| formula | space group | case | method | remark | result |
|---|---|---|---|---|---|
| bcc Ra(111) on top of trigonal SrMg2As2(10-11) | - | - | ML-r2SCAN+rVV10 with HSE06 band edges | this method failed a lab check | electron injection barrier 0.30 eV |
| Ba8Bi3AsSe2 | P21/m | at 300 kelvin | ML-r2SCAN+rVV10 | - | phonon thermal conductivity of the isotopically pure crystal 0.59 W/(m·K) |
| La8Sc2In2Si2Ni | P4/mbm | - | ML-r2SCAN meta-GGA | - | plasma energy 1.76 eV |
| antifluorite Na2Te(110)/orthorhombic Ba2ZnBi2(010) stack | - | - | ML-r2SCAN+rVV10 | this method failed a lab check | interface separation energy 0.52 J m-2 |
| V3B2/SiGe(001) metal-semiconductor junction | - | - | ML-r2SCAN with HSE06 band edges | this method failed a lab check | electron injection barrier 0.62 eV |
| monolayer MoSSe (Se side down) contacted by graphite | - | - | ML-r2SCAN+rVV10 | - | ideal work of separation (unrelaxed) 0.33 J m-2 |
| glassy Si0.62Y0.32Ca0.06OxNy (N/(N+O) = 0.53) | - | - | ML-r2SCAN meta-GGA | a learned potential made the glass | DC dielectric constant 12.2 |
| ScAg3In | Cmcm | - | ML-r2SCAN meta-GGA | - | heat of formation -0.22 eV/atom |
| Fm-3m Al(110) on Pm-3m SrTiO3(100) | - | - | ML-r2SCAN+rVV10 | this method failed a lab check | interface separation energy 1.61 J m-2 |
| Pd | - | Co as a dilute alloying solute | ML-r2SCAN meta-GGA | - | solution energy referenced to the solute's elemental chemical potential -0.13 eV |
| ZrTi3Si4 | Pmmn | - | ML-r2SCAN meta-GGA | - | bulk modulus B 149 GPa |
| P42/mnm RuO2(110) on P-1 In4Sn3O12(100) | - | - | ML-r2SCAN+rVV10 | this method failed a lab check | interface separation energy 1.24 J m-2 |
| Cu2CdO4 | Fddd | - | ML-HSE06, on the structure from r2SCAN | - | ε∞ (HSE06) 6.29 |
| ordered BaTe0.8Se0.2 | Immm | - | ML-r2SCAN and r2SCAN+rVV10 | - | static dielectric constant 11.5 |
| monolayer SnO contacted by In(101) | - | - | ML-r2SCAN+rVV10 with HSE06 band edges | this method failed a lab check | electron injection barrier 1.57 eV |
| CrSnIO6 | P42nm | - | ML-r2SCAN+U | - | shear modulus μ 89 GPa |
| CaBe2Te3 | Cc | - | ML-r2SCAN+rVV10 | - | hole effective mass mh* 0.68 m0 |
| Pd2As on Si(111), with segregated Ga | - | - | ML-r2SCAN meta-GGA | - | interface energy per unit area -0.21 J m-2 |
| CuAl2S4 | Fd-3m | (100) surface plane | ML-r2SCAN meta-GGA | - | r²SCAN adsorption energy of OH 0.25 eV |
| crystalline MoPd on amorphous Al2O3, with 7 interfacial O atoms per nm² | - | - | ML-r2SCAN meta-GGA | a learned potential made the glass; this method failed a lab check | effective work function of the metal on the dielectric 5.84 eV |
| Cs5CuP2 | P63/mmc | - | ML-r2SCAN+rVV10 | - | hole effective mass mh* 1.43 m0 |
| Zn impurity in Au at T = 800 K | - | - | ML-r2SCAN meta-GGA | - | free energy of solute segregation to grain boundaries -0.19 eV |
| LaY2InO6 | P1 | - | ML-r2SCAN+U, with HSE06's ε∞ | - | static dielectric constant 15.6 |
| MgAl2O4 | Pnma | Cr on the Mg site (CrMg), under the most favorable growth conditions for the defect | ML-r2SCAN with HSE06 band edges | further charges may be stable | defect formation energy with EF halfway between the VBM and CBM 1.04 eV |